Estimated by a model fitted to DFT

[surrogate HSE06] monoclinic HfO2, nearest-neighbor pair of interstitial Cu and a V_O vacancy: binding energy at E_F = the host's own trapped hole's level = -1.09 eV
[ML-estimated HSE06] 4H-SiC, first-neighbour pair formed by substitutional P on the Si site and an empty Si lattice site: binding energy of the complex formed via P_Si(+1) + v_Si(-3) → P_Si–v_Si(-2) = 1.6 eV
[surrogate HSE06] diamond-cubic Ge (Fd-3m), nearest-neighbor pair of a germanium atom at an interstitial site and sulfur at a germanium site: binding energy (positive if they attract) (between neutral defects) = 1.35 eV
[ML-estimated HSE06] β-Ga2O3, nearest-neighbor pair of a Mo atom occupying a Ga site and a Cl atom occupying an O site: equilibrium binding energy at the conduction band's bottom = 0.02 eV
[surrogate HSE06] monoclinic ZrO2, Cl_O-Zr_i pair: reaction energy gain for Cl_O(+1) + Zr_i(+1) → Cl_O–Zr_i(+2) = 0 eV
[ML-predicted HSE06] rutile SnO2, La-on-Sn substitution paired with the V_O defect at nearest-neighbour distance: charge-conserving binding energy for La_Sn(0) + v_O(+2) → La_Sn–v_O(+2) = 0.95 eV
[ML-HSE06] wurtzite GaN, Se atom occupying a N site next to a Li atom at an interstitial site: binding energy (positive if they attract) (Fermi level at the valence band's top) = -0.35 eV
[ML-predicted HSE06] silicon, phosphorus in place of one silicon atom paired with a Si_i interstitial: energy released by the reaction P_Si(+1) + Si_i(-1) → P_Si–Si_i(0) = 1.2 eV